Approximate values from a learned model for materials that may not exist:

Calculations on FeSiWO6 (P42nm, #102) with ML-r2SCAN+U and HSE06 yield an α_e of 12 Å³ per formula unit.

Calculations on Cu2GeO4 (I41/amd) with ML-hybrid DFT (HSE06) yield an α_e of 9 Å³ per formula unit.

Calculations on InTl3Se4 (P63mc) with ML-r2SCAN and r2SCAN+rVV10 yield an α_e of 45 Å³ per formula unit.

Calculations on SrSc4Si5O17 (P21/m) with ML-hybrid DFT (HSE06) yield an α_e of 31 Å³ per formula unit.

With ML-hybrid DFT (HSE06), we obtain for Cu3Nd8O16 (P1, #1) an α_e of 55 Å³ per formula unit.

With ML-hybrid DFT (HSE06), we obtain for CuCaSeF (P4/nmm, #129) an α_e of 9 Å³ per formula unit.

With ML-hybrid DFT (HSE06), we obtain for V2Ta2SrO11 (R-3m, #166) an α_e of 28 Å³ per formula unit.

With ML-hybrid DFT (HSE06), we obtain for CrAgAc2Te5 (Cmc21, #36) an α_e of 50 Å³ per formula unit.

Calculations on V3Ni5BIrO14 (C2/c, #15) with ML-hybrid DFT (HSE06) yield an α_e of 33 Å³ per formula unit.

Calculations on Sn2AgPS4 (I-42m, #121) with ML-DFT (r2SCAN) yield an α_e of 36 Å³ per formula unit.

With ML-hybrid DFT (HSE06), we obtain for Ti3La2O9 (P2/m, #10) an α_e of 23 Å³ per formula unit.

Calculations on PuHf3O8 (P-1) with ML-hybrid DFT (HSE06) yield an α_e of 19 Å³ per formula unit.

Calculations on Sc3YH4Se2S6 (Pm-3m, #221) with ML-hybrid DFT (HSE06) yield an α_e of 43 Å³ per formula unit.

With ML-DFT (r2SCAN), we obtain for MgSrO2 (Pna21, #33) an α_e of 5.8 Å³ per formula unit.

Calculations on Zr3Ba4Se10 (I4/mmm, #139) with ML-hybrid DFT (HSE06) yield an α_e of 83 Å³ per formula unit.

With ML-hybrid DFT (HSE06), we obtain for C10H15N3O5 (P21) an α_e of 23 Å³ per formula unit.

With ML-hybrid DFT (HSE06), we obtain for Zn8VSc2N9 (Cmc21, #36) an α_e of 31 Å³ per formula unit.

Calculations on zirconium tetrafluoride (ZrF4) (I41/amd, #141) with ML-hybrid DFT (HSE06) yield an α_e of 4.9 Å³ per formula unit.

Calculations on cubic scandium fluoride with ML-DFT (r2SCAN) yield an α_e of 4.1 Å³ per formula unit.

Calculations on Cd3S2Se (Cc, #9) with ML-r2SCAN and r2SCAN+rVV10 yield an α_e of 23 Å³ per formula unit.

With ML-hybrid DFT (HSE06), we obtain for MnMg2F6 (P-1) an α_e of 6.5 Å³ per formula unit.

With ML-r2SCAN+U, we obtain for ZrHfCa4O8 (Pbam, #55) an α_e of 22 Å³ per formula unit.

With ML-r2SCAN+U and HSE06, we obtain for CuFeBaO6 (P312, #149) an α_e of 19 Å³ per formula unit.

With ML-r2SCAN+U, we obtain for CoGdTeO6 (P1, #1) an α_e of 14 Å³ per formula unit.

With ML-r2SCAN and HSE06, we obtain for Na3GdC3O9 (Ama2, #40) an α_e of 15 Å³ per formula unit.

With ML-hybrid DFT (HSE06), we obtain for Ba2MgSO6 (Fm-3m) an α_e of 13 Å³ per formula unit.

Calculations on CaSrNF (R3m, #160) with ML-hybrid DFT (HSE06) yield an α_e of 8 Å³ per formula unit.

With ML-DFT (r2SCAN), we obtain for K2Ge4O9 (P63/m, #176) an α_e of 19 Å³ per formula unit.

With ML-r2SCAN and r2SCAN+rVV10, we obtain for Tl2Tb3FrO6 (C2/c, #15) an α_e of 30 Å³ per formula unit.

Calculations on CaMnO2 (R-3m) with ML-r2SCAN+U and HSE06 yield an α_e of 5.7 Å³ per formula unit.

With ML-DFT (r2SCAN), we obtain for La3SeO9B (P63, #173) an α_e of 22 Å³ per formula unit.

Calculations on PdGeS3 (C2/m) with ML-r2SCAN and r2SCAN+rVV10 yield an α_e of 17 Å³ per formula unit.